Surrogate-model predictions

ScPO<sub>4</sub>(110) [I4<sub>1</sub>/amd] covered by LiRhO<sub>2</sub>(10-14) [R-3m] | surrogate r²SCAN+rVV10 | interfacial work of separation 0.95 J m-2
CoGe(100) [C2/m] covered by YPd<sub>3</sub>(110) [Pm-3m] | surrogate r²SCAN+rVV10 | interfacial work of separation 3.09 J m-2
Ti<sub>2</sub>O(01-11) [P-3m1] covered by Al(111) [Fm-3m] | surrogate r²SCAN+rVV10 | interfacial work of separation 2.49 J m-2
Tl(10-10) [P6<sub>3</sub>/mmc] covered by V<sub>3</sub>Ge(111) [Pm-3n] | surrogate r²SCAN+rVV10 | interfacial work of separation 2.11 J m-2
MgTiO<sub>3</sub>(0001) [R-3] covered by Ni<sub>3</sub>P(101) [I-4] | surrogate r²SCAN+rVV10 (remark: this method failed a lab check: work of separation) | interfacial work of separation 1.14 J m-2
BaCu<sub>2</sub>Se<sub>2</sub>(001) [Pnma] covered by RbO(011) [Immm] | surrogate r²SCAN+rVV10 | interfacial work of separation 0.82 J m-2
MnPt(101) [P4/mmm] covered by Ir(100) [Fm-3m] | surrogate r²SCAN+rVV10 | interfacial work of separation 4.97 J m-2
Be(0001) [P6<sub>3</sub>/mmc] covered by La(0001) [P6<sub>3</sub>/mmc] | surrogate r²SCAN+rVV10 | interfacial work of separation 2.79 J m-2